# Properties predicted by machine learning for known or invented materials (not calculations)

According to ML-r2SCAN with HSE06 band edges, Si on In's site in In2SiO5 [Pnma] (remark: further charges may be stable) has a donor level (0/+) above E_v of 3.77 eV.
At the ML-r2SCAN+rVV10 with HSE06 band edges level, cubic BaF2(111) contacted by cubic YP(100) (remark: this method failed a lab check) shows an electron barrier height of 2.35 eV.
At the ML-r2SCAN+rVV10 level, AlCrO4Br [Cmc21] shows an enthalpy of formation of -2.14 eV/atom.
At the ML-r2SCAN+rVV10 with HSE06 band edges level, Ba3InN3(0001) [P6_3/m] contacted by hexagonal CuS(0001) (remark: this method failed a lab check) shows an electron barrier height of -0.33 eV.
According to ML-r2SCAN+rVV10, monolayer GaS on NbC(100) has an unrelaxed W_sep of 0.63 J m⁻².
According to ML-HSE06, RbSi2Te8Tl8Y [I4/m] has an estimated band-gap energy of 1.07 eV.
At the ML-HSE06 level, CaO52P12Ra3Ti12 [P-4] shows an optical dielectric constant of 3.32.
According to ML-r2SCAN+rVV10, yttrium oxide fluoride [P4/nmm] has a compression modulus of 145 GPa.
At the ML-r2SCAN level, the zinc titanium germanide ZnTi2Ge [P4/mmm] shows an enthalpy of formation of -0.44 eV/atom.
At the ML-HSE06 with spin–orbit coupling level, the In0.1875Al0.8125P–InP0.4375Sb0.5625 heterointerface, strained to AlAs (001) (remark: this method failed a lab check) shows a valence band lineup (In0.1875Al0.8125P measured from InP0.4375Sb0.5625) of -1.63 eV.
According to ML-r2SCAN+rVV10, glassy SiO2-GeO2-WO3 (molar ratio 80:16:4) (remark: a learned potential made the glass) has an energy of formation ΔE_f of -2.74 eV/atom.
According to ML-r2SCAN+rVV10, LaNdGa7Bi7O24 [P21] has a compression modulus of 105 GPa.
According to ML-r2SCAN+U, the lithium chromium titanium oxide Li2CrTiO4 [Pnma] has an average electron effective mass of 2.31 mₑ.
According to ML-r2SCAN+rVV10, tetragonal PbTiO3(100)/rhombohedral Bi2Te2S(0001) (remark: this method failed a lab check) has a separation work of 0.38 J m⁻².
At the ML-r2SCAN+rVV10 level, orthorhombic PtSi(100)/rhombohedral Bi2Se3(0001) (remark: this method failed a lab check) shows a separation work of 0.80 J m⁻².
At the ML-HSE06 level, the (100) Ba3P4Si2 surface [C2/c] (from the bulk band edges) shows an ionization potential (IP) of 3.46 eV.
At the ML-r2SCAN with hybrid band edges level, the GaN/amorphous Sn0.8Ga0.2O1.9 interface (remark: a learned potential made the glass; this method failed a lab check) shows a conduction band offset (Sn0.8Ga0.2O1.9 minus GaN) of -1.05 eV.
According to ML-r2SCAN+rVV10, As4BaBi2Ca7Zn [P2_1/m] (remark: without LO-TO splitting) has a highest optical phonon frequency at Γ of 259 cm⁻¹.
At the ML-r2SCAN+rVV10 level, LiPo2Sc [P-3m1] shows a compression modulus of 36.5 GPa.
According to ML-r2SCAN, Sb as a dilute alloying solute in face-centered tetragonal indium metal has a solution energy relative to the elemental solute of 0.38 eV.
At the ML-r2SCAN level, a neutral missing terbium atom in terbium yttrium gold germanide TbY3Au2Ge4 [P6_3/mmc] (Tb-rich) shows an E_form of 4.04 eV.
According to ML-r2SCAN+rVV10, the (201) surface of cesium palladium chloride Cs3PdCl5 [P4/mbm] has an ionization potential (IP) of 5.63 eV.
According to ML-r2SCAN, the (11-1) CCrO surface [C2/m] (from the bulk band edges) has an ionization potential (IP) of 5.07 eV.
According to ML-r2SCAN, the (010) surface of lithium yttrium indium fluoride Li3Y2InF12 [P2/c] has a surface energy per unit area of 0.51 J m⁻².